Compound	Functional	Remark	Result
melt-quenched amorphous titanium lanthanum bismuth lead oxide (Ti0.63La0.21Bi0.1Pb0.06O1.785)	ML-r²SCAN+rVV10	a learned potential made the glass	density ρ 5.46 g/cc
Nb3Rh/Si(110) interface, with H segregation	ML-r²SCAN with HSE06 band edges	this method failed a lab check	electron barrier height 0.44 eV